Estimates, from a fitted model

Columns: ML-estimated Debye temperature Θ_D [K]; ML-estimated highest phonon frequency [cm⁻¹]
P3S (Im-3), 266, 571
Ga₃Ni (No. 225), 340, 272
Nb₀.₈₅Mo₀.₁₅B₂, 844, 823
LiRhV, 345, 394
ScNbGe₃ (No. 194), 390, 310
Mn₇ReH₅I₂O₂, 265, 1323
Ta₀.₇₂CoSbMo₀.₀₈ (No. 216), 316, 292
BaCr₂P₂, 350, 361